Note: every value here is a machine-learned estimate of the named method's result; none was calculated or measured. Some random noise has been added.

For the work of separation (relaxed separated slabs minus the joined interface, per unit area, with the impurity on its preferred side) of the interface between In(101) and fluorite-type NiSi2(110) containing 4.9e14 atoms/cm² of S (remark: this method has passed no lab check, and failed one on pairs that react), ML-estimated r2SCAN+rVV10 yields 0.9 J/m².
Turning to Rh(111) in contact with MoN(10-11) (δ-MoN structure) across an interface containing 3.9e14 Mn atoms per square centimetre (remark: this method has passed no lab check, and failed one on pairs that react), the ML-estimated r2SCAN+rVV10 impurity-modified work of separation amounts to 4.16 J/m².
Checked the ML-estimated r2SCAN+rVV10 relaxed separation energy per unit area for Mo(110) on rock salt-type TaN(001) with a sheet density of 1.1e15 O atoms per cm² between them (remark: this method has passed no lab check, and failed one on pairs that react) and got 1.9 J/m².
ML-estimated r2SCAN predicts the interfacial work of separation (both surfaces relaxed, impurity retained by the one that binds it more strongly) for a film of Mo(110) on rock salt-type KCl(001) with 10.8 atoms of B per square nanometre at the interface (remark: not checked against measurements) to be 0.0 J/m2.
In this work, the relaxed interfacial work of separation for the Pt(001)/monoclinic tungsten trioxide-type WO3(010) stack with 7.2 atoms of H per square nanometre between the layers (remark: this method failed a lab check: a work of adhesion's change between two substrates) at the ML-estimated r2SCAN+rVV10 level is 0.5 J/m².
The table lists the ML-estimated r2SCAN work of separation (relaxed separated slabs minus the joined interface, per unit area, with the impurity on its preferred side) for Fe(110) bonded to α-MoB-type MoB(112) with N at a coverage of 0.35 ML in between (remark: not checked against measurements) as 3.1 J/m².
If ML-estimated r2SCAN+rVV10 is used for the interface between Pt(001) and O-ended delafossite-type PdCoO2(0001) containing 8.5e14 atoms/cm² of Cl (remark: this method has passed no lab check, and failed one on pairs that react), the resulting work of separation is 0.42 J/m².
Turning to the Ir(111)/V-ended aluminium diboride-type VB2(0001) boundary decorated with S at 11.1 atoms per nm² (remark: not checked against measurements), the ML-estimated r2SCAN work of separation (relaxed separated slabs minus the joined interface, per unit area, with the impurity on its preferred side) amounts to 1.0 J/m².
For the Ir(111)/TiO2(101) (rutile structure) stack with 11.0 atoms/nm² of S between the layers (remark: this method failed a lab check: a work of adhesion's change between two substrates), we find the ML-estimated r2SCAN+rVV10 relaxed separation work (lower of the values for leaving the impurity on the film or on the substrate) to be about 0.6 J/m².
The relaxed interfacial work of separation for the interface between Ag(111) and MoB(112) (α-MoB structure) containing 0.88 ML of Al (remark: this method has passed no lab check, and failed one on pairs that react), according to ML-estimated r2SCAN+rVV10, is 2.6 J/m2.
Turning to Al(111) on HfSi2(111) (C49 structure) with a sheet density of 8.8e14 O atoms per cm² between them (remark: this method has passed no lab check, and failed one on pairs that react), the ML-estimated r2SCAN+rVV10 relaxed film-substrate work of separation amounts to 1.5 J/m².
This section concerns an overlayer of NiAl(110) on K-ended cubic perovskite-type KMgF3(001) with 7.4 N atoms per square nanometre at the buried interface (remark: this method failed a lab check: a work of adhesion's change between two substrates), whose separation energy per unit area (after relaxation, impurity kept on the side that minimizes the energy) in ML-estimated r2SCAN+rVV10 is 0.64 J/m2.
Q: What is the ML-estimated r2SCAN+rVV10 film-substrate work of separation (including relaxation, with the impurity remaining on the surface where it is more stable) for an overlayer of Pb(001) on LaB6(111) (calcium hexaboride structure) with S at 1.67 monolayer coverage at the buried interface (remark: this method has passed no lab check, and failed one on pairs that react)? A: about 1.1 J/m².
Our ML-estimated r2SCAN estimate of the relaxed work of separation for TiN(001) on tetragonal zirconia-type HfO2(101) with 11.1 S atoms per square nanometre trapped beneath the film (remark: not checked against measurements) is about 0.1 J/m2.
ML-estimated r2SCAN+rVV10 predicts the film-substrate work of separation (including relaxation, with the impurity remaining on the surface where it is more stable) for the Pb(001)/C40-type TaSi2(10-11) junction incorporating 1.1e15 C atoms per square centimetre (remark: this method has passed no lab check, and failed one on pairs that react) to be about 0.9 J/m².
The ML-estimated r2SCAN prediction for the relaxed interfacial work of separation of Pt(001) deposited over a sheet density of 5.8e14 Mg atoms per cm² on PtCoO2(11-20) (delafossite structure) (remark: not checked against measurements) is 2.29 J/m².
This section concerns ZrO2(100) (polar orthorhombic hafnia structure) covered first with B at 13.6 atoms per nm² and then with Ni(001) (remark: not checked against measurements), whose relaxed work of separation (impurity left on the energetically preferred surface) in ML-estimated r2SCAN is 1.0 J/m2.
